Values estimated by a neural network for materials that may not exist (not simulated directly):

According to ML-DFT-HSE06, amorphous As90Sc10 oxide (remark: a learned potential made the glass) has an estimated electronic band gap taking tail states into account of 4.48 eV.

According to ML-HSE06 on a learned potential's paths, O vacancy hopping in Fe2Ca3O6 (I4/mmm, tetragonal) (ion charge: -2, path: the easiest) has an activation energy for migration of 0.51 eV.

At the ML-r2SCAN with HSE06's shift level, amorphous Ga20Nb53S27 (remark: a learned potential made the glass; this method failed a lab check) shows an estimated Tauc gap of 2.68 eV.

At the ML model of a dielectric-dependent hybrid + SOC level, the PbTiO3/NaNbO3 interface, strained to YLuO3 (001) (remark: this method failed a lab check) shows a valence-band edge of PbTiO3 above that of NaNbO3 of 0.90 eV.

According to ML-r2SCAN+rVV10, GaScS2 (R-3, rhombohedral) has an incompressibility of 45.3 GPa.

According to ML-DFT-r2SCAN, InBO2 (P-6m2, hexagonal) has a clamped-ion permittivity ε_∞ computed with the r2SCAN functional of 5.13.

According to ML-DFT-r2SCAN, amorphous SiO2/HfO2 with an oxide layer of Rb, at 10.9×10¹⁴ cations/cm² (remark: a learned potential made the glass; this method failed a lab check; the HfO2 is largely crystalline) has a V_th shift of -2.192 V.

According to ML-DFT-r2SCAN, alpha-samarium molybdate has an ε_∞ of 3.94.

According to ML-HSE06 + SOC, the InxAl1−xP (x = 0.9375)/InAs1−xPx (x = 0.5625) interface, strained to InSb (001) (remark: this method failed a lab check) has a conduction-band edge of InAs0.4375P0.5625 above that of In0.9375Al0.0625P of -0.16 eV.

At the ML-r2SCAN with hybrid band edges level, a-Ta2S5 deposited on GaP (remark: a learned potential made the glass; this method failed a lab check) shows a conduction-band edge of Ta2S5 above that of GaP of 0.54 eV.

According to ML-r2SCAN with HSE06 band edges, a Ge dopant on a P site in AgSrP (P6_3/mmc, hexagonal) (remark: further charges may be stable) has a (0/-) level relative to the valence band maximum of 0.00 eV.

At the ML-DFT-r2SCAN level, the (20-1) surface of Li7Mn14Re2Ni7Pd3 (P21/m) shows a WF of 3.49 eV.

According to ML-DFT-HSE06, C14H15F6IrO (P-1, triclinic) has an ε_∞ of 2.64.

According to ML-HSE06 on a learned potential's paths, Cs migration by the vacancy mechanism in CsAcCoO4 (Pc) (charge: 2, path: the easiest) has an activation energy for migration of 0.69 eV.

According to ML-r2SCAN with HSE06 band edges, Nb3Ge on Ge(001) (remark: this method failed a lab check) has an n-SBH of 0.53 eV.

At the ML-r2SCAN with HSE06 band edges level, a Ta2Si contact on AlSb (001) (remark: this method failed a lab check) shows an n-SBH of 0.96 eV.

At the ML-DFT-r2SCAN level, Cu2PuY2Ge4 (P-4m2, tetragonal) shows a Drude plasma frequency of 2.11 eV.

At the ML-DFT-r2SCAN level, Rh alloyed with Ga (T = 800 K) shows a Gibbs energy of GB segregation of -0.32 eV.

According to ML-DFT-HSE06, an Al dopant on a S site in germanium(IV) sulfide (P6_3mc, hexagonal) (remark: further charges may be stable) has a (+/0) level relative to the valence band maximum of 1.37 eV.

At the ML-DFT-r2SCAN level, the Cr_Ga + Ga_Cr antisite pair in Ga5CrNb12C6 (Amm2, orthorhombic) (charge: 0) shows a site-exchange energy for two neighboring atoms of 1.41 eV.

According to ML-DFT-HSE06, Cd4CaSr3O8 (Pmmm, orthorhombic) has an ε_∞ of 4.17.

At the ML-r2SCAN+rVV10 level, Sc3Pb2N2 (R-3m) shows an estimated bandgap energy of 0.00 eV.

According to ML-DFT-r2SCAN, Ti5Si3Pt3W2O28 (P4_2nm, tetragonal) (at 300 K) has an isotopically pure lattice thermal conductivity of 8.7 W/m·K.

According to ML-r2SCAN+rVV10 with HSE06 band edges, CdP2 (010) covered by CaS (100) has a valence-band edge of CaS above that of CdP2 of -1.45 eV.